Values estimated by a neural network for known or invented materials (not first-principles results):

We ran ML-r2SCAN+rVV10 on Rb2AgCdCl5 (space group Cmc21) and found that its effective mass (holes) is 4 m₀.
We ran ML-r2SCAN on SrAl4Sb2O12 (space group I4/m) and found that its effective mass (holes) is 2.2 m₀.
We ran ML-r2SCAN on Sr4Ce3O10 (space group I4/mmm) and found that its effective mass (holes) is 1.9 m₀.
When KCeCu2F8 (space group I422) is calculated with ML-r2SCAN+U, the effective mass (holes) is 34 m₀.